formula & symmetry & functional & bare plasma frequency ω$_{pl}$ [eV] \\
\hline
ScAlGaGeAu4 & Pmm2 & ML-DFT-r2SCAN & 5.00 \\
monoclinic Sn$_3$SbAs & C2/m & ML-r2SCAN+rVV10 & 3.40 \\
orthorhombic Ba$_3$Pt$_5$Al$_6$ & Pmmn & ML-DFT-r2SCAN & 3.28 \\
orthorhombic Sr$_2$La$_5$Sn$_3$ & Ibam & ML-DFT-r2SCAN & 1.49 \\
tetragonal NbGaIr$_2$ & P4/mmm & ML-DFT-r2SCAN & 6.91 \\
tetragonal Y$_4$ZrIr$_5$ & P4/mmm & ML-DFT-r2SCAN & 4.33 \\
monoclinic Ag$_2$Zn$_3$Al & C2/m & ML-DFT-r2SCAN & 6.93 \\
trigonal Ti$_3$AuCN & P$\bar{3}$m1 & ML-DFT-r2SCAN & 2.75 \\